Machine-learning estimates, not calculations

We ran estimated r2SCAN+rVV10 on P-3m1 Sc2C(0001) on Pnma CaZrO3(001) (remark: this method failed a lab check: work of separation) and found that its interfacial work of separation is 2.1 J m⁻².

When cubic tantalum(110)/orthorhombic Zr2Se(100) is calculated with estimated r2SCAN+rVV10, the interfacial work of separation is 3 J m⁻².

When hexagonal CoSn(10-10)/cubic tantalum(110) is calculated with estimated r2SCAN+rVV10, the interfacial work of separation is 3.8 J m⁻².

When orthorhombic copper germanium telluride (010)/tungsten(110) (Pm-3n) is calculated with estimated r2SCAN+rVV10, the interfacial work of separation is 2.8 J m⁻².

We ran estimated r2SCAN+rVV10 on hexagonal carbon(0001)/cubic thorium(111) and found that its interfacial work of separation is 0.8 J m⁻².

When titanium disilicide (021) (Cmcm)/cubic TmTl(110) is calculated with estimated r2SCAN+rVV10, the interfacial work of separation is 2.3 J m⁻².

When F-43m CdS(100) on R-3m RbTmO2(0001) is calculated with estimated r2SCAN+rVV10, the interfacial work of separation is 0.4 J m⁻².

We ran estimated r2SCAN+rVV10 on orthorhombic BiTi8O7(010)/hexagonal Ti2InN(0001) and found that its interfacial work of separation is 3.4 J m⁻².

We ran estimated r2SCAN+rVV10 on tetragonal molybdenum dioxide (101)/rhombohedral KNdS2(10-14) (remark: this method failed a lab check: work of separation) and found that its interfacial work of separation is 1 J m⁻².

When rhombohedral KErTe2(10-14)/cubic boron nitride (110) is calculated with estimated r2SCAN+rVV10, the interfacial work of separation is 0.4 J m⁻².

We ran estimated r2SCAN+rVV10 on monoclinic aluminum niobate (001)/cubic sodium chloride (100) and found that its interfacial work of separation is 0.3 J m⁻².

When Pm-3m YPd3(110) on R32 Ni3S2(10-11) is calculated with estimated r2SCAN+rVV10, the interfacial work of separation is 2.2 J m⁻².

We ran estimated r2SCAN+rVV10 on cubic TmTl(111)/tetragonal Zr2Ni(110) and found that its interfacial work of separation is 3.2 J m⁻².

We ran estimated r2SCAN+rVV10 on P4/mmm BaNb4O6(100) on I4/mmm WSi2(001) and found that its interfacial work of separation is 2.7 J m⁻².

We ran estimated r2SCAN+rVV10 on rhombohedral silver thioarsenite (11-20)/cubic indium phosphide (100) and found that its interfacial work of separation is 1.2 J m⁻².

We ran estimated r2SCAN+rVV10 on tetragonal iridium oxide (100)/cubic lithium chloride (100) (remark: this method failed a lab check: work of separation) and found that its interfacial work of separation is 0.9 J m⁻².

When hexagonal zinc(0001)/orthorhombic barium titanate (010) is calculated with estimated r2SCAN+rVV10 (remark: this method failed a lab check: work of separation), the interfacial work of separation is 0.7 J m⁻².

When orthorhombic zirconium monogermanide (001)/rhombohedral indium monoselenide (0001) is calculated with estimated r2SCAN+rVV10 (remark: this method failed a lab check: work of separation), the interfacial work of separation is 0.7 J m⁻².

We ran estimated r2SCAN+rVV10 on cubic rubidium selenide (110)/rhombohedral calcium stannate (10-14) and found that its interfacial work of separation is 0.9 J m⁻².

We ran estimated r2SCAN+rVV10 on cubic HfMo2(100)/orthorhombic Gd3NbO7(010) (remark: this method failed a lab check: work of separation) and found that its interfacial work of separation is 2 J m⁻².

When tetragonal NbIr(101)/orthorhombic silver thioarsenate (010) is calculated with estimated r2SCAN+rVV10 (remark: this method failed a lab check: work of separation), the interfacial work of separation is 2.5 J m⁻².

We ran estimated r2SCAN+rVV10 on cubic barium zirconate (110)/cubic SnF3(100) and found that its interfacial work of separation is 1.4 J m⁻².

When cubic silver(111)/tetragonal Ta2Se(001) is calculated with estimated r2SCAN+rVV10, the interfacial work of separation is 0.8 J m⁻².

When Fm-3m NdSe(100) on Fm-3m TiC(100) is calculated with estimated r2SCAN+rVV10, the interfacial work of separation is 1.6 J m⁻².

When P63/mcm Hf5Al3N(10-10) on C2/m TaAs2(20-1) is calculated with estimated r2SCAN+rVV10, the interfacial work of separation is 3 J m⁻².

When cubic barium magnesium tungstate (100)/cubic scandium fluoride (100) is calculated with estimated r2SCAN+rVV10, the interfacial work of separation is 1.9 J m⁻².

We ran estimated r2SCAN+rVV10 on rhombohedral LiPb(11-20)/tetragonal copper dialuminide (110) and found that its interfacial work of separation is 1.3 J m⁻².

We ran estimated r2SCAN+rVV10 on rhombohedral magnesium titanate (0001)/orthorhombic ruthenium diphosphide (010) and found that its interfacial work of separation is 0.5 J m⁻².

When orthorhombic copper germanium telluride (121)/cubic aluminum(100) is calculated with estimated r2SCAN+rVV10, the interfacial work of separation is 1.1 J m⁻².

We ran estimated r2SCAN+rVV10 on cubic Nb3Pt(110)/cubic platinum(110) and found that its interfacial work of separation is 5.7 J m⁻².

When Fm-3m Ir(110) on F-43m GaP(111)A is calculated with estimated r2SCAN+rVV10 (remark: this method failed a lab check: work of separation), the interfacial work of separation is 3.3 J m⁻².

We ran estimated r2SCAN+rVV10 on trigonal lanthanum oxide (01-11)/cubic cesium hexachlorostannate (111) and found that its interfacial work of separation is 0.5 J m⁻².